- Mg(0001) on Ta3N5(110) (pseudobrookite structure): ML-r2SCAN+rVV10 (remark: this method failed a lab check) work of separation W_sep 1.26 J/m²
- amorphous Si58K26P16 oxide: ML-r2SCAN+rVV10 (remark: a learned potential made the glass) formation energy relative to the pure elements -2.76 eV per atom
- orthorhombic SmEuCuS3 in #62: ML-r²SCAN E_f -1.93 eV per atom
- a-Ge0.1Sb0.19Se0.67S0.04: ML-r2SCAN+rVV10 (remark: a learned potential made the glass) material density 4.65 g cm⁻³
- film of PbZrO3(001) on GaS(0001): ML-r2SCAN+rVV10 with HSE06 band edges valence-band offset (PbZrO3 minus GaS) 0.48 eV
- 2L-IrTeSe4: ML-r2SCAN+rVV10 (remark: this method failed a lab check) ideal work of separation 0.448 J/m²
- monoclinic Y3NiPt2 in #11, V_Ni^{0} center, nickel-rich environment: ML-r²SCAN defect formation energy 0.79 eV
- amorphous Sb19Si6Te69S6: ML-r2SCAN+rVV10 (remark: a learned potential made the glass) material density 5.44 g cm⁻³
- junction between β-AlxIn1−xGaO3 (x = 0.75) and β-Al0.75In0.5Ga0.75O3, (−201) orientation, at the in-plane lattice constant of β-Al0.5Ga1.5O3: an ML model of a dielectric-dependent hybrid+SOC (remark: this method failed a lab check) valence-band offset (β-Al0.75In0.25GaO3 minus β-Al0.75In0.5Ga0.75O3) -0.26 eV
- LaNi2(111) deposited on ZnSb(010): ML-r2SCAN+rVV10 with HSE06 band edges (remark: this method failed a lab check) n-type Schottky barrier 0.46 eV
- junction between InxAl1−xN (x = 0.25) and AlxGa1−xN (x = 0.4375), (10−10) orientation, at the in-plane lattice constant of GaN: ML-HSE06+SOC (remark: this method failed a lab check) conduction-band offset (Al0.4375Ga0.5625N minus In0.25Al0.75N) 0.39 eV
- tetragonal Ti15SiO32 in #119: ML-r2SCAN+U hole effective mass 4.2 m_0
- AlPO4 in P3121, Cl on O's site: ML-r2SCAN with HSE06 band edges (remark: further charges may be stable) (+1/0) level relative to the valence band maximum 4.79 eV
- orthorhombic ZrCrGe2 in #55, V_Cr^{0} center, chromium-rich environment: ML-r²SCAN defect formation energy 1.03 eV
- I4/mmm In(001) on R-3c Al2O3(01-12): ML-r2SCAN+rVV10 (remark: this method failed a lab check) work of separation W_sep 0.57 J/m²
- orthorhombic CaPtO3 in #63: ML-r2SCAN, quasi-harmonic to first order r2SCAN-calculated average linear thermal expansivity at T = 300 K 7.5 10⁻⁶/K
- tetragonal TiO2 in #137, (102) slab: ML-r²SCAN ionization potential (IP) 7.62 eV
- Pr3BiO6 in R-3, Pr vacancy, in the growth that favours it most: ML-r2SCAN with HSE06 band edges (remark: further charges may be stable) formation energy (E_F = E_g/2) -0.70 eV
- Na2TlGaAgF9 in P1: ML-TASK estimated bandgap energy 2.08 eV
- CuAu(101) in contact with Sn-terminated SrSnO3(010): ML-r2SCAN+rVV10 with HSE06 band edges n-type Schottky barrier 1.20 eV
- Ta5Ir6Rh in Immm, (100) surface: ML-r²SCAN surface energy γ 2.74 J/m²
- monoclinic Mg2ScO2(BO3) in #10: ML-r²SCAN hole effective mass 3.11 m_0
- a-Ge0.53Si0.1Te0.22Se0.15: ML-r2SCAN+rVV10 (remark: a learned potential made the glass) formation energy relative to the pure elements 0.04 eV per atom
- monoclinic Y3Ni2Ge4 in #12: ML-r²SCAN bulk elastic modulus 102 GPa